Mg2Cr5Si2B4Ru3 (I41md) was studied in ML-DFT (r2SCAN), where its root mean square (RMS) electron velocity on the Fermi surface equals 1.9 ×10⁵ m/s.
Within ML-DFT (r2SCAN), YHfNi2Si2 (P-6m2) is found to have a root mean square (RMS) electron velocity on the Fermi surface of 4.6 ×10⁵ m/s.
Within ML-DFT (r2SCAN), Ti3Sn2Si2 (Immm) is found to have a root mean square (RMS) electron velocity on the Fermi surface of 3.5 ×10⁵ m/s.
Au3Cu (I4/mmm) was studied in ML-DFT (r2SCAN), where its root mean square (RMS) electron velocity on the Fermi surface equals 12 ×10⁵ m/s.
Within ML-DFT (r2SCAN), CaMg2Zn (Cmcm) is found to have a root mean square (RMS) electron velocity on the Fermi surface of 6.5 ×10⁵ m/s.
Within ML-DFT (r2SCAN), CaAl7Cu10Ge2Au12 (P4/nmm) is found to have a root mean square (RMS) electron velocity on the Fermi surface of 8 ×10⁵ m/s.
La10Sn3Sb3 (Pm) was studied in ML-DFT (r2SCAN), where its root mean square (RMS) electron velocity on the Fermi surface equals 2.0 ×10⁵ m/s.
Within ML-DFT (r2SCAN), Ce2Pt3As (Fmmm) is found to have a root mean square (RMS) electron velocity on the Fermi surface of 1.6 ×10⁵ m/s.
CeCr4Si (Cmmm) was studied in ML-DFT (r2SCAN), where its root mean square (RMS) electron velocity on the Fermi surface equals 2.1 ×10⁵ m/s.
Within ML-DFT (r2SCAN), Zr2Cu5Si9Pt12 (P-6m2) is found to have a root mean square (RMS) electron velocity on the Fermi surface of 4.0 ×10⁵ m/s.
Within ML-DFT (r2SCAN), Ca2RhGe (Amm2) is found to have a root mean square (RMS) electron velocity on the Fermi surface of 5.1 ×10⁵ m/s.
Within ML-DFT (r2SCAN), Ti2Nb3Ru (P-1) is found to have a root mean square (RMS) electron velocity on the Fermi surface of 3.0 ×10⁵ m/s.
La2BiScO (P4/mmm) was studied in ML-r2SCAN+rVV10, where its root mean square (RMS) electron velocity on the Fermi surface equals 3.7 ×10⁵ m/s.
VIn2TeS3 (I41/amd) was studied in ML-r2SCAN+rVV10, where its root mean square (RMS) electron velocity on the Fermi surface equals 2.2 ×10⁵ m/s.
Cs3U2NpSb6 (C2/m) was studied in ML-r2SCAN+rVV10, where its root mean square (RMS) electron velocity on the Fermi surface equals 1.9 ×10⁵ m/s.
Y11Mg2Si10 (C2/m) was studied in ML-DFT (r2SCAN), where its root mean square (RMS) electron velocity on the Fermi surface equals 2.5 ×10⁵ m/s.
BaEr6Ga11Cu6 (Immm) was studied in ML-DFT (r2SCAN), where its root mean square (RMS) electron velocity on the Fermi surface equals 4.6 ×10⁵ m/s.
Within ML-DFT (r2SCAN), Ag5Al (P4/mmm) is found to have a root mean square (RMS) electron velocity on the Fermi surface of 12 ×10⁵ m/s.
Within ML-DFT (r2SCAN), ZrRuIn2 (P4/mmm) is found to have a root mean square (RMS) electron velocity on the Fermi surface of 5.3 ×10⁵ m/s.
ZrTa2MnIn5C3 (R-3m) was studied in ML-DFT (r2SCAN), where its root mean square (RMS) electron velocity on the Fermi surface equals 5.5 ×10⁵ m/s.
Within ML-DFT (r2SCAN), HfNiAl2 (P4/mmm) is found to have a root mean square (RMS) electron velocity on the Fermi surface of 5.6 ×10⁵ m/s.
Within ML-DFT (r2SCAN), Ca4Zn24GaAg2Rh12 (I4/mmm) is found to have a root mean square (RMS) electron velocity on the Fermi surface of 5.5 ×10⁵ m/s.
Mn2Pt3Cu (Pmmm) was studied in ML-DFT (r2SCAN), where its root mean square (RMS) electron velocity on the Fermi surface equals 6.0 ×10⁵ m/s.
LaPd5Si2 (Immm) was studied in ML-DFT (r2SCAN), where its root mean square (RMS) electron velocity on the Fermi surface equals 4.6 ×10⁵ m/s.